Estimated by a model fitted to DFT

monoclinic ZrO2 [P21/c], complex of the Ti-on-Zr substitution and substitutional Li on the Zr site at nearest-neighbour separation | surrogate HSE06 (remark: shallow levels aren't counted) | -3/-4 charge-state transition energy above the VBM: 4.49 eV
α-Al2O3, single Be atom replacing Al as a nearest neighbour of a single Al vacancy | ML-predicted HSE06 (remark: shallow levels aren't counted) | -1/-2 thermodynamic level below the CBM: 6.26 eV
4H-SiC [P63mc], complex of an Au atom occupying a Si site and an extra, interstitial Cl atom | surrogate HSE06 (remark: shallow levels aren't counted) | -1/-2 charge-state transition energy above the VBM: 2.35 eV
wurtzite AlN, nearest-neighbor pair of a Sc atom occupying an Al site and N substituting for Al | surrogate HSE06 (remark: shallow levels aren't counted) | thermodynamic -2/-3 level above the valence band: 4.58 eV
polar orthorhombic HfO2, La on Hf's site next to P on Hf's site | ML-predicted HSE06 | binding energy of the complex formed via La_Hf(-1) + P_Hf(+1) → La_Hf–P_Hf(0): 0.76 eV
wurtzite GaN, Be_i-H_i complex | ML-predicted HSE06 | binding energy (positive if they attract) (Be_i(+2) + H_i(-1) → Be_i–H_i(+1)): 2.06 eV